Estimated by a model fitted to DFT

1. SiC (P63mc), Hf migration by the vacancy mechanism, 4H, on C's site, paired with a vacancy of C, charge -2: ML-estimated DFT (r2SCAN) migration barrier 4.39 eV
2. α-aluminum oxide (R-3c, rhombohedral), interstitial O adjacent to a Cl-for-O substitution: surrogate hybrid DFT (HSE06) (remark: shallow levels aren't counted) (+2/+1) defect level above the top of the valence band 0.76 eV
3. 2H-tungsten diselenide (P6_3/mmc, hexagonal), Ta-for-W substitution adjacent to a B-for-W substitution: estimated hybrid DFT (HSE06) binding energy (positive = bound) for B_W[0] + Ta_W[−1] + h⁺ ⇌ (B_W-Ta_W)[0] 0.46 eV
4. h-boron nitride (P6_3/mmc, hexagonal), interstitial H atom adjacent to a Cu-for-B substitution: ML-estimated hybrid DFT (HSE06) binding energy (positive = bound) for Cu_B[0] + H_i[+1] ⇌ (Cu_B-H_i)[+1] 1.51 eV
5. β-gallium(III) oxide, Ta_i migration, q=+1: estimated DFT (r2SCAN) migration barrier 1.17 eV
6. diamond cubic silicon (Fd-3m, cubic), interstitial Cl atom adjacent to an Y substitutional: estimated hybrid DFT (HSE06) (remark: shallow levels aren't counted) (+1/0) defect level below the bottom of the conduction band 0.85 eV
7. α-quartz silicon dioxide (P3_221, trigonal), interstitial N atom adjacent to a Sn-for-Si substitution: surrogate hybrid DFT (HSE06) binding energy (positive = bound) for neutral pair from neutral constituents 0.37 eV
8. 2H-molybdenum disulphide (P6_3/mmc, hexagonal), Mg-for-Mo substitution adjacent to a Be-for-Mo substitution: estimated hybrid DFT (HSE06) (remark: shallow levels aren't counted) (−1/−2) defect level above the top of the valence band 0.68 eV
9. zincblende Si0.5Ge0.5 (F-43m, cubic), interstitial N atom adjacent to a Sb-for-Si substitution, chemically ordered alloy: estimated hybrid DFT (HSE06) (remark: shallow levels aren't counted) (+1/0) defect level above the top of the valence band 0.15 eV
10. zircon-type hafnium orthosilicate, Hf monovacancy adjacent to a Na-for-Hf substitution: ML-hybrid DFT (HSE06) (remark: shallow levels aren't counted) (0/−1) defect level above the top of the valence band 1.07 eV
11. beta-silicon nitride, Be-for-Si substitution adjacent to a B-for-Si substitution: surrogate hybrid DFT (HSE06) binding energy (positive = bound) for neutral pair from neutral constituents 0.95 eV
12. rutile SnO2 (P42/mnm), As on O's site next to interstitial Ni: ML-hybrid DFT (HSE06) binding energy (positive = bound) for As_O[0] + Ni_i[+2] ⇌ (As_O-Ni_i)[+2] 0.75 eV